amorphous Sn64Ge19In17 oxide; ML-r2SCAN meta-GGA (remark: a learned potential made the glass); static dielectric constant 13.9
Zr(SeO4)2 (space group P4122); ML-r2SCAN meta-GGA; hole mass 7.7 m_e
La3Ni7Cu2 (space group Immm); ML-r2SCAN meta-GGA; shear modulus 37.1 GPa
a-AsSbS (atomic ratio As:Sb:S = 35:11:54); ML-r2SCAN+D3 (remark: a learned potential made the glass); predicted gap without tail states 1.92 eV
amorphous Si38Ti29Ta25Al8 oxide; ML-HSE06 hybrid DFT (remark: a learned potential made the glass); predicted gap with tail states 4.50 eV
a-Ga30.3Zr8.1O61.6; ML-r2SCAN+rVV10 (remark: a learned potential made the glass); density 5.25 g/cm³
Ni2Hf3O8 (space group C2/m), (001) facet, from the bulk band edges; ML-HSE06 hybrid DFT; ionization energy 7.25 eV
Pa3Cu4Ge4 (space group Immm), (121) facet; an ML model of the study of adsorption in HSE06 (starting from r2SCAN's structures); adsorption energy of NH3 by HSE06 -1.00 eV